Crystal  Symmetry  Theory  Result
Ag8H2O4Cl4  P-1  ML-r2SCAN+rVV10 shifted to the HSE06 gap  birefringence at 589 nm 0.65
Bi10H14CdCl4O4  P-1, no. 2  ML-r2SCAN+rVV10  estimated slope of the minimum direct gap vs. ln(V/V0) 1.70 eV